Surrogate-model predictions

When the complex formed by an interstitial Mn atom and Sc substituting for Al in B3 aluminium arsenide is calculated with ML-predicted HSE06 (remark: shallow levels aren't counted), the (+1/0) CTL above the VBM is 1.49 eV. We ran ML-estimated HSE06 on the complex formed by the Al vacancy and Ni substituting for La in rhombohedral lanthanum aluminium oxide (remark: shallow levels aren't counted) and found that its (+1/0) CTL above the VBM is 0.78 eV.